# Properties predicted by machine learning for possibly hypothetical materials (not first-principles results)

With ML-r²SCAN, we obtain for Co3 Cr1 Ti4 [No. 123] a shear modulus μ of 80 GPa.